ML estimates for known or invented materials (not simulated directly).

a-Al0.69Si0.31O0.66N0.66
functional: ML-r²SCAN+rVV10
remark: a learned potential made the glass
energy of formation from the elements: -2.1 eV per atom

LaAlFe12Co2 intermetallic (space group R-3m, #166)
functional: ML-r2SCAN
estimated VBM–CBM gap: 0.0 eV

RbSrPO4 (rubidium strontium orthophosphate) (space group P61, #169), 300 K
functional: ML-r2SCAN
κ_lat without phonon-isotope scattering: 1.0 W m-1 K-1

C13H14ClNO2S2 (space group P21, #4), temperature: 300
functional: ML-r²SCAN+rVV10
mean κ_lat at 300 K with no phonon–isotope scattering (r2SCAN phonon BTE): 1.2 W m-1 K-1

ZnSnP2 (zinc tin diphosphide) (space group I-42d, #122), (1 1 0) surface plane
functional: ML-RPBE
RPBE ΔE_ads(*N): 0.9 eV

CsTl(SH)2 (space group I4/m)
functional: ML-HSE06
estimated VBM–CBM gap: 2.9 eV

CdGeAsP (space group I212121, #24), Na at the Cd position (Na_Cd)
functional: ML-DD-RSH-CAM
remark: further charges may be stable
(0/1-) charge transition level above the VBM: 0.0 eV

a-Al0.5Sc0.29Si0.21O1.07N0.36
functional: an ML model of a learned potential
mass density (ρ): 3.2 g/cm3

ScTiRh intermetallic (space group P4/nmm, #129)
functional: ML-r2SCAN
estimated VBM–CBM gap: 0.0 eV

SrAl2Si3S10 (space group P4/mcc, #124), carriers: electrons
functional: ML-HSE06 with spin-orbit coupling where it matters, over all directions
effective mass of electrons: 0.8 m₀

Al5Ga10Ir12Ru3 intermetallic (space group P4/mmm, #123)
functional: ML-r2SCAN
K0: 244 GPa

a-CaO–TeO2 (67 mol% CaO, 33 mol% TeO2)
functional: an ML model of a learned potential
mass density (ρ): 4.0 g/cm3

a-Ge43Sb22Te35 (at.%)
functional: ML-r2SCAN
remark: a learned potential made the glass
static dielectric constant: 35

β-Al1.5In0.5O3/β-Al0.75In0.25GaO3 on β-Al0.5Ga1.5O3(010)
functional: an ML model of a dielectric-dependent hybrid+SOC
remark: this method failed a lab check
barrier height for holes going from the first layer to the second layer: -0.2 eV

BaRu(SeO4)2 (space group P-3)
functional: ML-HSE06
estimated VBM–CBM gap: 2.9 eV

tetragonal strontium molybdate (001)/tetragonal AlInAs2(100) [zincblende (110)] heterojunction, lattice match 2
functional: ML-r²SCAN+rVV10 with HSE06 band edges
barrier height for holes going from the film to the substrate: -4.0 eV